ML estimates for materials that may not exist (not simulated directly)

We ran ML-r2SCAN+rVV10 on B-terminated MoB₂(0001) with a Ru(0001) overlayer (remark: this method failed a lab check) and found that its interfacial cleavage energy is 4.69 J/m^2.
When Ta₂O₅(100) with a K(110) overlayer is calculated with ML-r2SCAN+rVV10 (remark: this method failed a lab check), the interfacial cleavage energy is 0.80 J/m^2.
We ran ML-r2SCAN+rVV10 on Sc₂O₃(110) with a Li(110) overlayer (remark: this method failed a lab check) and found that its interfacial cleavage energy is 1.16 J/m^2.
We ran ML-r2SCAN+rVV10 on Ca-terminated CaZrO₃(010) with an Au(001) overlayer (remark: this method failed a lab check) and found that its interfacial cleavage energy is 0.93 J/m^2.
We ran ML-r2SCAN+rVV10 on Si₂N₂O(010) with a Pb(111) overlayer (remark: this method failed a lab check) and found that its interfacial cleavage energy is 0.93 J/m^2.
We ran ML-r2SCAN+rVV10 on Ta-terminated TaB₂(0001) with a Ni(001) overlayer (remark: this method failed a lab check) and found that its interfacial cleavage energy is 5.77 J/m^2.
We ran ML-r2SCAN+rVV10 on zinc blende-type SiC(110) with a Rh(001) overlayer (remark: this method failed a lab check) and found that its interfacial cleavage energy is 4.30 J/m^2.
We ran ML-r2SCAN+rVV10 on LiTaO₃(10−10) with a TiN(001) overlayer (remark: this method failed a lab check) and found that its interfacial cleavage energy is 1.31 J/m^2.
When Ni₂Si(100) with a Pt(001) overlayer is calculated with ML-r2SCAN+rVV10 (remark: this method failed a lab check), the interfacial cleavage energy is 4.16 J/m^2.
When TaC(001) with a Pb(001) overlayer is calculated with ML-r2SCAN+rVV10 (remark: this method failed a lab check), the interfacial cleavage energy is 0.95 J/m^2.
We ran ML-r2SCAN+rVV10 on IrO₂(110) with a Pb(001) overlayer (remark: this method failed a lab check) and found that its interfacial cleavage energy is 1.96 J/m^2.
When Rh(001) on Sr2TiO4(001) (K2NiF4 structure) is calculated with ML-r2SCAN+rVV10 (remark: this method failed a lab check), the interfacial cleavage energy is 1.35 J/m^2.
We ran ML-r2SCAN+rVV10 on ZrSiO₄(101) with a Pd(001) overlayer (remark: this method failed a lab check) and found that its interfacial cleavage energy is 1.46 J/m^2.
When WC-terminated W₂C(110) with a Be(0001) overlayer is calculated with ML-r2SCAN+rVV10 (remark: this method failed a lab check), the interfacial cleavage energy is 3.68 J/m^2.
We ran ML-r2SCAN+rVV10 on B-terminated VB₂(0001) with a TiN(001) overlayer (remark: this method failed a lab check) and found that its interfacial cleavage energy is 2.42 J/m^2.
When Ni₂Si(210) with an Y(0001) overlayer is calculated with ML-r2SCAN+rVV10 (remark: this method failed a lab check), the interfacial cleavage energy is 3.56 J/m^2.